{"formula": "CaSrMgAsN", "sg": "Pc", "xc": "ML-r²SCAN+rVV10 and r²SCAN", "magnitude of the hydrostatic piezoelectric coefficient dh [pC/N]": 2.71}
{"formula": "Be3CrN4", "sg": "Pmn21", "xc": "ML-r2SCAN", "magnitude of the hydrostatic piezoelectric coefficient dh [pC/N]": 0.47}
{"formula": "Ce4Ta3Sb4IrO24", "sg": "P312", "xc": "ML-PBEsol+U", "magnitude of the hydrostatic piezoelectric coefficient dh [pC/N]": 0.99}
{"formula": "MnHf(AsO4)2", "sg": "I-4m2", "xc": "ML-r²SCAN+U and HSE06", "magnitude of the hydrostatic piezoelectric coefficient dh [pC/N]": 0.09}
{"formula": "HgZn3Be8Se12", "sg": "Cm", "xc": "ML-r2SCAN", "magnitude of the hydrostatic piezoelectric coefficient dh [pC/N]": 0.38}
{"formula": "MgScAsS", "sg": "R3m", "xc": "ML-r²SCAN+rVV10 and r²SCAN", "magnitude of the hydrostatic piezoelectric coefficient dh [pC/N]": 0.78}
{"formula": "CaCr2(As2O7)2", "sg": "P1", "xc": "ML-r²SCAN+U and HSE06", "magnitude of the hydrostatic piezoelectric coefficient dh [pC/N]": 7.16}
{"formula": "BaSrCdSb2", "sg": "Cmc21", "xc": "ML-r²SCAN+rVV10 and r²SCAN", "magnitude of the hydrostatic piezoelectric coefficient dh [pC/N]": 8.16}
{"formula": "SrPbNF", "sg": "P1", "xc": "ML-r2SCAN", "magnitude of the hydrostatic piezoelectric coefficient dh [pC/N]": 12.06}
{"formula": "MgMn3O4", "sg": "P-4m2", "xc": "ML-r²SCAN+rVV10 and PBEsol+U", "magnitude of the hydrostatic piezoelectric coefficient dh [pC/N]": 0.00}
{"formula": "KVO(PO4)", "sg": "P212121", "xc": "ML-r²SCAN+U and HSE06", "magnitude of the hydrostatic piezoelectric coefficient dh [pC/N]": 0.14}
{"formula": "MgZn3S4", "sg": "P-43m", "xc": "ML-r²SCAN+rVV10 and r²SCAN", "magnitude of the hydrostatic piezoelectric coefficient dh [pC/N]": 0.01}
{"formula": "Sr4CaSe5", "sg": "P3m1", "xc": "ML-r²SCAN+rVV10 and r²SCAN", "magnitude of the hydrostatic piezoelectric coefficient dh [pC/N]": 1.24}
{"formula": "Y4AlZn4AgAu2Se15", "sg": "Cmc21", "xc": "ML-r²SCAN+rVV10 and r²SCAN", "magnitude of the hydrostatic piezoelectric coefficient dh [pC/N]": 2.33}
{"formula": "Al4C2SeTe", "sg": "I-4", "xc": "ML-r2SCAN", "magnitude of the hydrostatic piezoelectric coefficient dh [pC/N]": 0.05}
{"formula": "LaRuSbO6", "sg": "P312", "xc": "ML-PBEsol+U", "magnitude of the hydrostatic piezoelectric coefficient dh [pC/N]": 0.00}
{"formula": "VCoO5", "sg": "Cm", "xc": "ML-r²SCAN+U and HSE06", "magnitude of the hydrostatic piezoelectric coefficient dh [pC/N]": 10.65}
{"formula": "Ag2CdSiSe2S2", "sg": "Fmm2", "xc": "ML-r2SCAN", "magnitude of the hydrostatic piezoelectric coefficient dh [pC/N]": 0.59}
{"formula": "benitoite-type KCaP3O9", "xc": "ML-r2SCAN", "magnitude of the hydrostatic piezoelectric coefficient dh [pC/N]": 0.12}
{"formula": "AgGaTe2", "sg": "I-42d", "xc": "ML-r²SCAN+rVV10 and r²SCAN", "magnitude of the hydrostatic piezoelectric coefficient dh [pC/N]": 0.00}
{"formula": "YMgAuP2", "sg": "P3m1", "xc": "ML-r2SCAN", "magnitude of the hydrostatic piezoelectric coefficient dh [pC/N]": 7.35}
{"formula": "BaCd10In14S32", "sg": "I-4", "xc": "ML-r²SCAN+rVV10 and r²SCAN", "magnitude of the hydrostatic piezoelectric coefficient dh [pC/N]": 0.00}
{"formula": "Mg2In4Ga4SnO16", "sg": "P4122", "xc": "ML-r2SCAN", "magnitude of the hydrostatic piezoelectric coefficient dh [pC/N]": 0.00}
{"formula": "Mn3B7O13I", "sg": "R3c", "xc": "ML-r²SCAN+U and HSE06", "magnitude of the hydrostatic piezoelectric coefficient dh [pC/N]": 1.70}
{"formula": "Ca3Sc3SbSi2O14", "sg": "P321", "xc": "ML-r2SCAN", "magnitude of the hydrostatic piezoelectric coefficient dh [pC/N]": 0.00}
{"formula": "SrAgAs", "sg": "P-6m2", "xc": "ML-r²SCAN+rVV10 and r²SCAN", "magnitude of the hydrostatic piezoelectric coefficient dh [pC/N]": 0.00}
{"formula": "Cs4CdSn2O7", "sg": "Cc", "xc": "ML-r2SCAN", "magnitude of the hydrostatic piezoelectric coefficient dh [pC/N]": 1.50}
{"formula": "K3OsNb2O9", "sg": "C2", "xc": "ML-r2SCAN", "magnitude of the hydrostatic piezoelectric coefficient dh [pC/N]": 6.20}
{"formula": "Sr2CaRh3O8", "sg": "R3m", "xc": "ML-r2SCAN", "magnitude of the hydrostatic piezoelectric coefficient dh [pC/N]": 1.23}
{"formula": "K3As3O6(BO3)2", "sg": "P-62m", "xc": "ML-r2SCAN", "magnitude of the hydrostatic piezoelectric coefficient dh [pC/N]": 0.21}
{"formula": "Sr6Mg5O15", "sg": "R32", "xc": "ML-r²SCAN+U and HSE06", "magnitude of the hydrostatic piezoelectric coefficient dh [pC/N]": 0.16}
{"formula": "BSF", "sg": "R3m", "xc": "ML-r²SCAN+rVV10 and r²SCAN", "magnitude of the hydrostatic piezoelectric coefficient dh [pC/N]": 8.50}